Machine-learning estimates, not calculations

1. NiSi2(111) with a Ni2Si(001) overlayer: surrogate r2SCAN+rVV10 work of separation 2.88 J/m²
2. NaMgF3(010) with a Gd2BiO2(101) overlayer: surrogate r2SCAN+rVV10 (remark: this method failed a lab check: work of separation) work of separation 1 J/m²
3. Ti(0001) on PdSi(011) (MnP structure): surrogate r2SCAN+rVV10 (remark: this method has passed no lab check, and failed one on pairs that react) work of separation 3.96 J/m²
4. ErAs(100) with a HfH2(112) overlayer: surrogate r2SCAN+rVV10 work of separation 1.57 J/m²
5. PdSb2(100) with a TiRe(100) overlayer: surrogate r2SCAN+rVV10 work of separation 2.94 J/m²
6. Fm-3m Al(111) on Fm-3m YSe(100): surrogate r2SCAN+rVV10 work of separation 1.17 J/m²
7. SrY2O4(100) with a Ge(111) overlayer: surrogate r2SCAN+rVV10 work of separation 0.92 J/m²
8. SiC(111)A (F-43m) with a PrMg(111) overlayer: surrogate r2SCAN+rVV10 (remark: this method failed a lab check: work of separation) work of separation 3.75 J/m²
9. YB6(110) with a Ru5Si3(110) overlayer: surrogate r2SCAN+rVV10 work of separation 4.71 J/m²
10. TiSi(110) with a TiO(001) overlayer: surrogate r2SCAN+rVV10 work of separation 2.46 J/m²
11. rhombohedral BaTiO3(11-20) with a ZrSi2(021) overlayer: surrogate r2SCAN+rVV10 (remark: this method failed a lab check: work of separation) work of separation 1.17 J/m²
12. YAg(110) with a SrPd5(11-21) overlayer: surrogate r2SCAN+rVV10 work of separation 3.34 J/m²
13. P63/mmc Ti(10-11) on P63/mmc Nb2GaC(0001): surrogate r2SCAN+rVV10 work of separation 4.9 J/m²
14. ZrN(100) with a PtSi(101) overlayer: surrogate r2SCAN+rVV10 work of separation 2.48 J/m²
15. AgI(110) with a CdO(100) overlayer: surrogate r2SCAN+rVV10 work of separation 0.5 J/m²
16. AlB2-type YSi2(10-11) with a hexagonal NbN(10-10) overlayer: surrogate r2SCAN+rVV10 work of separation 1.8 J/m²
17. Ba3MgNb2O9(11-20) with a Ni3Ge(110) overlayer: surrogate r2SCAN+rVV10 (remark: this method failed a lab check: work of separation) work of separation 1.54 J/m²
18. Nb5Se4(100) with a Zr(10-10) overlayer: surrogate r2SCAN+rVV10 work of separation 2.05 J/m²
19. PtSn(10-11) with a Cd(0001) overlayer: surrogate r2SCAN+rVV10 work of separation 2 J/m²
20. F-43m SiGe(110) on R-3m Sr2NBr(10-14): surrogate r2SCAN+rVV10 work of separation 0.98 J/m²
21. Mo(110) with a LaCu2(10-11) overlayer: surrogate r2SCAN+rVV10 work of separation 3.11 J/m²
22. P4/nmm TmOI(001) on R-3 CaSnO3(10-14): surrogate r2SCAN+rVV10 work of separation 0.29 J/m²
23. YbSi2(11-21) with a NbIr(100) overlayer: surrogate r2SCAN+rVV10 work of separation 4.55 J/m²
24. I-4 Zr3Te(100) on I4/mcm Ta2B(001): surrogate r2SCAN+rVV10 work of separation 3.54 J/m²